# Values estimated by a neural network for materials that may not exist (not first-principles results)

According to ML-DFT (r2SCAN), a neutral Sb monovacancy in GaAlSb2 in No. 33 (Sb-rich) has a defect formation enthalpy ΔHf of 3.38 eV.